ML-HSE06+SOC gives Al0.5625Ga0.4375As0.625Sb0.375/AlAs on InAs(001) (remark: this method failed a lab check) an electron barrier from the first layer into the second of -0.18 eV.
ML-HSE06+SOC gives GaAs0.5Sb0.5/AlAs0.375P0.625 on Cd0.3125Mg0.6875S(110) (remark: this method failed a lab check) an electron barrier from the first layer into the second of -0.20 eV.
ML-HSE06+SOC predicts that the GaSb/Al0.5In0.5As heterojunction (substrate: InP(001)) (remark: this method failed a lab check) has an electron barrier from the first layer into the second of -0.38 eV.
ML-HSE06+SOC predicts that the MgTe/Al0.25In0.75Sb heterojunction (substrate: CdTe(001)) (remark: this method failed a lab check) has an electron barrier from the first layer into the second of -1.06 eV.
ML-HSE06+SOC predicts that the Al0.625Ga0.375As0.125P0.875/In0.3125Ga0.6875As0.9375P0.0625 heterojunction (substrate: Hg0.1875Zn0.8125S(001)) (remark: this method failed a lab check) has an electron barrier from the first layer into the second of -0.09 eV.
ML-HSE06+SOC predicts that the GaSb/GaAs heterojunction (substrate: In0.25Al0.75Sb(001)) (remark: this method failed a lab check) has an electron barrier from the first layer into the second of -0.69 eV.
ML-HSE06+SOC gives the Cd0.4375Zn0.5625S/Mg0.875Hg0.125S heterojunction (substrate: GaAs(001)) (remark: this method failed a lab check) an electron barrier from the first layer into the second of 0.27 eV.
ML-HSE06+SOC predicts that In0.25Al0.75As0.375P0.625/Si0.5Ge0.5 on GaAs(001) (remark: this method failed a lab check) has an electron barrier from the first layer into the second of -0.18 eV.
ML-HSE06+SOC predicts that the Ga0.5In0.5As/Al0.25In0.75P heterojunction (substrate: AlAs(001)) (remark: this method failed a lab check) has an electron barrier from the first layer into the second of 0.57 eV.
ML-HSE06+SOC predicts that the MgTe0.0625Se0.9375/MgTe0.6875Se0.3125 heterojunction (substrate: ZnS(110)) (remark: this method failed a lab check) has an electron barrier from the first layer into the second of 0.05 eV.
ML-HSE06+SOC gives the In0.75Ga0.25As0.875P0.125/AlSb0.8125As0.1875 heterojunction (substrate: In0.875Al0.125As(001)) (remark: this method failed a lab check) an electron barrier from the first layer into the second of 1.19 eV.
ML-HSE06+SOC gives the ZnSe/Ga0.75In0.25Sb heterojunction (substrate: InAs(001)) (remark: this method failed a lab check) an electron barrier from the first layer into the second of 0.24 eV.